Throughout this document, values are a machine-learned model's estimates of what the named functional would produce, not calculations or measurements. Some random noise has been added.

Note that the ML-r²SCAN+rVV10 relaxed work of separation (impurity left on the energetically preferred surface) for the Au (001)/NiGe (011) interface after the addition of Si at 0.57 monolayer coverage (remark: this method has passed no lab check, and failed one on pairs that react) is 2.2 J m-2.
System: a layer of Rh (111) on a substrate of β-gallia-type Ga2O3 (010) with 11.6 O atoms per square nanometre sandwiched between them (remark: not checked against measurements); functional: ML-DFT-r2SCAN; relaxed separation energy per unit area: 0.61 J m-2.
Within the ML-DFT-r2SCAN approximation, the interfacial work of separation (both surfaces relaxed, impurity retained by the one that binds it more strongly) for the TiAl (101)/polar orthorhombic hafnia-type ZrO2 (210) interface after the addition of 2.6 Cl atoms per square nanometre (remark: not checked against measurements) takes the value about 0.7 J m-2.
Property: relaxed work of separation; system: the interface between RuAl (110) and Mo2C (111) containing 10.2 atoms of F per square nanometre (remark: not checked against measurements); ML-DFT-r2SCAN value: 0.94 J m-2.
In this work, the work of separation (relaxed, with the impurity staying on whichever surface gives the lower energy) for the interface between Ir (111) and Na2O (111) containing 1.2e15 atoms/cm² of S (remark: not checked against measurements) at the ML-DFT-r2SCAN level is about 0.4 J m-2.
Based on ML-r²SCAN+rVV10, the relaxed interfacial work of separation for the Zn (0001)/Al-terminated Ti2AlC (0001) junction incorporating 5.3e14 atoms/cm² of H (remark: this method has passed no lab check, and failed one on pairs that react) is estimated at 1.2 J m-2.
With exchange and correlation described by ML-r²SCAN+rVV10, the work of separation (relaxed separated slabs minus the joined interface, per unit area, with the impurity on its preferred side) for an interface holding an amount of O equivalent to 0.44 ML between Au (111) and KCl (001) (remark: this method failed a lab check: a work of adhesion's change between two substrates) is 0.5 J m-2.
We report the ML-r²SCAN+rVV10 work of separation for an overlayer of Cu (111) on Pd2Si (10-11) with a sheet density of 9.4e14 Zr atoms per cm² at the buried interface (remark: this method has passed no lab check, and failed one on pairs that react) as about 3.50 J m-2.
This section concerns Ag (001) bonded to polar orthorhombic hafnia-type HfO2 (210) with a sheet density of 4.4e14 S atoms per cm² in between (remark: not checked against measurements), whose relaxed adhesion energy (work per area to split the interface, minimized over which surface keeps the impurity) in ML-DFT-r2SCAN is about 0.4 J m-2.
Our ML-r²SCAN+rVV10 estimate of the relaxed work of separation for Ca (111) bonded to N-terminated Ta2N (11-21) with N at 4.9 atoms per nm² in between (remark: this method has passed no lab check, and failed one on pairs that react) is about 1.2 J m-2.
Based on ML-r²SCAN+rVV10, the separation energy per unit area (after relaxation, impurity kept on the side that minimizes the energy) for LaScO3 (100) covered first with S impurities at 3.3e14 cm⁻² and then with NiAl (110) (remark: this method failed a lab check: a work of adhesion's change between two substrates) is estimated at 1.6 J m-2.
Entry for the Ir (111)/RuO2 (101) junction incorporating 3.1e14 atoms/cm² of H (remark: this method has passed no lab check, and failed one on pairs that react): ML-r²SCAN+rVV10 relaxed separation work = 2.13 J m-2.
For the film-substrate work of separation (including relaxation, with the impurity remaining on the surface where it is more stable) of CuAu (101) bonded to SnO2 (101) with H at 2.9 atoms per nm² in between (remark: not checked against measurements), ML-DFT-r2SCAN yields about 0.92 J m-2.
